Neither calculated nor measured, every value below is a machine-learned model's estimate of what the named method would find. Some random noise has been added.

As for O on C's site next to interstitial Ru in 4H-SiC (P63mc), the binding energy (positive if they attract) (between neutral defects) with ML-HSE06 comes out at 2.82 eV.
In this work, the relaxed work of separation for chromium(110) on sodium fluoride (001) with S at a coverage of 0.10 ML where the two meet (remark: not checked against measurements) at the ML-r2SCAN level is 0.3 J/m2.
The ML-r2SCAN value of the interfacial dopant segregation energy for one B atom in an interstitial position at the interface of silicon(111) with an overlayer of chromium (remark: an idealized interface) is -3.21 eV.
For iron(110) on nickel germanide (011) with Cl at an areal density of 7.5 nm^-2 between them (remark: not checked against measurements), ML-r2SCAN gives the interfacial work of separation (both surfaces relaxed, impurity retained by the one that binds it more strongly) as 0.1 J/m2.
ML-r2SCAN puts the interface segregation energy (referenced to the dopant inside the semiconductor, negative if the best interface site attracts it) for the amorphous ZrO1.71N0.19/SiGe3(001) interface with an extra Mo atom between lattice sites (remark: an idealized interface; a learned potential made the glass) at about -1.6 eV.
As for Ag on Ge's site next to interstitial Ni in diamond-cubic Ge (Fd-3m), the association energy (neutral pair from neutral constituents, > 0 is attractive) with ML-HSE06 comes out at about 1.6 eV.
ML-HSE06 puts the association energy (positive = bound) for neutral defects for the (Ta(Ga) + Va(P)) complex in GaP at about 1.5 eV.
For reference, the ML-HSE06 pair binding energy (neutral defects, energy cost of separating the pair) for Na_i-Ru_Si in HfSiO4 (I41/amd, no. 141) is about 5.39 eV.
Q: What is the ML-r²SCAN+rVV10 relaxed separation work for the platinum(111)/β-gallia-type gallium oxide (100) boundary decorated with 10.4 atoms/nm² of Mn (remark: this method failed a lab check: a work of adhesion's change between two substrates)? A: 2.1 J/m2.
As for the Sn-As pair (Sn(Si)–As(Hf)) in tetragonal HfO4Si (I41/amd, no. 141), the E_bind (positive means attraction) for neutral defects with ML-HSE06 comes out at about 0.9 eV.
[ML-r2SCAN] The segregation energy per dopant atom for an interstitial Fe atom placed at the purple plague (fluorite type)-on-SiGe(100) interface (remark: an idealized interface) is -1.82 eV.
At the ML-HSE06 level, the E_b for neutral pair from neutral constituents (positive if bound) for the copper-chromium pair (CuSc–CrSc) in cubic Sc2O3 is 1.06 eV.
The entry for an interstitial Mn atom sitting between the Be5Au (relaxed from COD 1510596) film and the silicon(100) surface (remark: an idealized interface) records the ML-r2SCAN interface segregation energy (referenced to the dopant inside the semiconductor, negative if the best interface site attracts it) as about -1.4 eV.
The ML-r²SCAN+rVV10 data give the interfacial work of separation for Pt-ended PtCoO2(0001) covered first with 8.3 atoms of P per square nanometre and then with osmium(0001) (remark: this method has passed no lab check, and failed one on pairs that react) as about 3.7 J/m2.
We report the ML-HSE06 binding energy (positive if they attract) (between neutral defects) for the nickel–zinc complex (Ni_{Zr}–Zn_{Si}) in zircon-type ZrSiO4 as 1.52 eV.
[ML-r2SCAN] The interfacial segregation energy for the Ni3Ge (Cu3Au type)/germanium(111) heterointerface hosting the As-on-Ge substitution (remark: an idealized interface) is about -1.14 eV.
